# Output of a DFT surrogate for real and hypothetical materials (not simulated directly)

Task: estimate the ML-r²SCAN result for the (2 0 -1) TiPd2Au6 surface [C2/m].
Answer: surface energy 1.2 J/m2

Q: What does ML-r²SCAN+rVV10 give for Hf6NiSb2 [P-62m]?
A: The plasma frequency is 3.5 eV.

Task: estimate the ML-r²SCAN+rVV10 with HSE06 band edges result for Hf-terminated SrHfO3 (010) covered by Sb (0001).
Answer: electron barrier 3.4 eV

Q: What does ML-HSE give for Ba(CH)I·4H2O [P-1]?
A: The electronic permittivity is 2.7.

Task: estimate the ML-r²SCAN+rVV10 result for amorphous Sb93Al7 oxynitride with 34% N (remark: a learned potential made the glass).
Answer: Young's modulus 61 GPa

Q: What does ML-r²SCAN+rVV10 give for the (001) surface of NaAgXeO2 [P21/c]?
A: The surface energy is 0.3 J/m2.

Q: What does ML-r²SCAN give for Sb as a dilute alloying solute in fcc copper?
A: The heat of solution from its element is 0.9 eV.

Q: What does ML-r²SCAN+rVV10 give for a tetragonal Pd4Se (110)/6H SiC (10-10) junction (remark: this method failed a lab check)?
A: The work of separation is 3.8 J/m².